Estimates, from a fitted model

For each compound: ML-estimated formation enthalpy [eV per atom]; ML-estimated bulk modulus K [GPa]; ML-estimated Debye temperature θ_D [K]
CaTl2 | -0.36 36.9 164
Li$_{4}$O$_{6}$ | -1.2 51 598
N$_{4}$Ni$_{9}$ | 0.03 208 423
PdPbF$_{4}$ | -2.0 65 215
CsYbTe$_{3}$O$_{8}$ | -1.9 38.6 235
Gd$_{2}$S$_{6}$B$_{4}$O$_{3}$ | -1.8 53 324
Zr$_{2}$Rb | 0.13 22.9 157
TeBr | -0.25 15.7 136
AuN₃ | 0.8 16.4 161
Rb$_{2}$TeBr$_{4}$I$_{2}$ | -1.0 14.7 123
PdAu$_{2}$ | -0.09 174 206
Sm0.97Ce0.03CoO2.982 | -2.6 183 474
Nd$_{2}$Cu$_{3}$Br$_{12}$ | -1.3 17.1 142
CsRb3Y9BeF33 | -4.1 64 341
Y$_{4}$Nb$_{2}$Se$_{2}$O$_{9}$ | -3.3 122 394
Mn3Pd | -0.21 95 347
Co$_{3}$Pd | -0.03 184 397
Co$_{3}$Si$_{3}$Pb$_{2}$Se$_{3}$O$_{17}$ | -1.7 63 355
Sn$_{2}$Cu$_{3}$ | -0.04 90 277
YGe$_{2}$ | -0.66 76 282
KTl$_{2}$BiCl$_{6}$ | -1.3 18.5 136
Ta0.95Ti0.05C0.996 | -0.75 345 603
Zn(SRb)$_{2}$ | -1.3 25.5 201
Be$_{11}$Cr$_{4}$ | -0.14 142 871
Fe$_{7}$Ca (I4/mmm) | 0.02 107 374
Ca$_{2}$Ta$_{4}$C$_{3}$Br$_{3}$N$_{11}$ | -0.9 62 287
K4FeAs2F13 | -2.6 26.4 254
LiBaN | -0.57 42.6 239
Rb$_{5}$Pt$_{8}$ | -0.14 54 152
Sn$_{0.8}$Ga$_{0.2}$O$_{2}$ | -2.0 212 538
Ca2Rb2O3 | -2.4 52 316
SrH$_{4}$S$_{2}$Cl$_{2}$ (Pbcn) | -1.0 18.0 224